Note: every value here is a machine-learned estimate of the named method's result; none was calculated or measured. Some random noise has been added.

Checked the ML-estimated HSE06 binding energy Eb (energy released on pairing) for neutral pair from neutral constituents for the vacancy–zirconium complex (V_Ga–Zr_Ga) in beta-gallium sesquioxide (C2/m) and got 3.5 eV.
The table lists the ML-estimated r2SCAN bulk-to-interface segregation energy for interstitial gold at the RhGe/Si(001) interface (remark: an idealized interface) as -2.6 eV.
Applied to a vacancy whose nearest neighbours include one Mg and one Zn in diamond-cubic germanium (Fd-3m), ML-estimated HSE06 gives the total association energy (energy released when the vacancy and all dopants come together, all species neutral) as about 2.43 eV.
We report the ML-estimated r2SCAN segregation energy (energy change on moving the dopant from inside the semiconductor to its most stable interface site) for Be (hcp) on Si(110) with interstitial zirconium at the interface (remark: an idealized interface) as -2.27 eV.
ML-estimated r2SCAN+rVV10 predicts the work of separation after relaxation for Ag(111) on rutile-structured OsO2(101) with 1.2e15 aluminum atoms per square centimetre between them (remark: this method has passed no lab check, and failed one on pairs that react) to be 2.51 J m-2.
We consider Cu(001) deposited over aluminum at an areal density of 5.5 nm^-2 on HfO2(110) (polar orthorhombic hafnia type) (remark: not checked against measurements), for which the ML-estimated r2SCAN relaxed work of adhesion is 2.35 J m-2.
For Cu3Au(111) on TiSi2(111) (C49 type) with boron at a coverage of 2/3 ML between them (remark: this method has passed no lab check, and failed one on pairs that react), we find the ML-estimated r2SCAN+rVV10 relaxed separation energy per unit area to be 1.9 J m-2.
ML-estimated r2SCAN puts the dopant segregation energy for a single selenium atom replacing Ge located at the Ge(001)/PdIn (CsCl type) boundary (remark: an idealized interface) at about -1.8 eV.
The short answer is that the ML-estimated HSE06 pairing energy (neutral defects, positive if bound) for the F_Si–Agᵢ center in zinc-blende SiGe (F-43m, ordered arrangement of the alloy atoms) is 2.26 eV.
